According to ML-r2SCAN+rVV10, a-La21.8B14Mg5.3O58.9 (remark: a learned potential made the glass) has a formation energy of -3.34 eV/atom.